- emplectite BiCuS2 (100) on top of rhombohedral BiAlO3 (11-20): ML-r²SCAN+rVV10 with HSE06 band edges valence band offset of BiCuS2 with respect to BiAlO3 2.11 eV
- Zn0.6875Mg0.3125O/Al0.625In0.375N on GaN(0001): ML-HSE06 with spin–orbit coupling (remark: this method failed a lab check) conduction band offset of In0.375Al0.625N with respect to Mg0.3125Zn0.6875O -0.47 eV
- GaZr4N3 [P63/mmc, #194]: ML-DFT (r2SCAN) electrical resistivity at 300 K 54 μΩ-cm
- As19Ge37Te44 glass: ML-r²SCAN with HSE06's shift (remark: a learned potential made the glass; this method failed a lab check) predicted E_Tauc 0.47 eV
- Mg2Al3BS8 [P-4]: ML-HSE06, on the structure from r²SCAN ion-clamped dielectric constant from the HSE06 hybrid functional 4.34
- orthorhombic Ir3Si4 (100) deposited on cubic ZnGa2O4 (111): ML-r²SCAN+rVV10 with HSE06 band edges (remark: this method failed a lab check) Schottky barrier to the conduction band 0.20 eV
- YbSi2 [Fd-3m, #227]: ML-DFT-PBEsol predicted band gap 0.00 eV
- WOs/a-ZrO2: ML-DFT (r2SCAN) (remark: a learned potential made the glass) W_sep (unrelaxed) 3.03 J/m2
- BaCs2Te2 [Pnma, #62], neutral Te-site vacancy (V_Te), Te-rich conditions: ML-r²SCAN+rVV10 ΔEf 4.22 eV
- Zr0.84Ta0.16O2.08 glass: ML-r²SCAN+rVV10 (remark: a learned potential made the glass) E-modulus 133 GPa
- La2MoTiO8 [P21/c, #14]: ML-DFT (r2SCAN) electron effective mass m* 7.6 m0
- GaN/a-Be0.8Ti0.2O1.2 interface: ML-r²SCAN with hybrid band edges (remark: a learned potential made the glass; this method failed a lab check) conduction-edge offset (Be0.8Ti0.2O1.2 relative to GaN) 1.57 eV
- NiAu2F8 [P21/c, #14]: ML-DFT (r2SCAN) electron effective mass m* 2.8 m0
- LuSb7O19 [P-6c2]: ML-hybrid DFT (HSE06) predicted band gap 3.05 eV
- Cs2Ce2ZnSe6 [C2/m, #12]: ML-r²SCAN+rVV10 effective hole mass 2.38 m0
- (11-21)-oriented Hf3Ni2IrGa3 surface [P-62m, #189]: ML-DFT (r2SCAN) workfunction 4.33 eV
- As16Ge22S30Se32 glass: ML-r²SCAN with HSE06's shift (remark: a learned potential made the glass; this method failed a lab check) predicted E_Tauc 1.87 eV
- Ge15P28Se29Te28 glass: ML-r²SCAN+rVV10 (remark: a learned potential made the glass) E-modulus 19.7 GPa
- crystalline Ta3Si/a-HfO2, with 2 O/nm² at the interface: ML-DFT (r2SCAN) (remark: a learned potential made the glass) W_sep (unrelaxed) 3.35 J/m2
- Hf2Te3 [R-3, #148]: ML-r²SCAN+rVV10 predicted band gap 0.00 eV
- (411)-oriented Pb3Ru4O12 surface [Im-3, #204]: ML-DFT (r2SCAN) E_surf 1.04 J/m2
- BaSn0.75Hf0.25O3/Bi0.5La0.5YO3 on PbHf0.75Sn0.25O3(001): an ML model of a dielectric-dependent hybrid with spin–orbit coupling (remark: this method failed a lab check) valence band offset of BaHf0.25Sn0.75O3 with respect to La0.5Bi0.5YO3 -1.57 eV
- monolayer SnS on ZrTe2: ML-r²SCAN+rVV10 Wad (unrelaxed) 0.31 J/m2
- ZrRhPdGa [I-4m2, #119]: ML-DFT (r2SCAN) shear modulus of elasticity 50 GPa